Rough figures, taken from calculations and perturbed at random

approximate HSE06 run on β-Ga2O3, V_O vacancy finished: transition level above valence band (+2/0) = 2.49 eV
approximate HSE06 run on monoclinic HfO2 in P21/c, complex of F substituting for O and a Sc_Hf substitution finished: energy lowering upon pairing, F_O(+1) + Sc_Hf(-1) → F_O–Sc_Hf(0) = 0.82 eV
approximate HSE06 run on α-Al2O3, complex of Si at a site normally held by Al and Cl on the O sublattice at nearest-neighbour separation finished: transition level below conduction band (0/-1) = 1.5 eV
approximate HSE06 run on 3C-SiC, complex of substitutional Al on the Si sublattice and N replacing a C atom (remark: Al_Si(0) may not be converged) finished: binding energy in the neutral charge state = 2.2 eV
approximate HSE06 run on silicon, Pd_Si-H_i complex finished: +1/0 level, VBM-referenced = 0.32 eV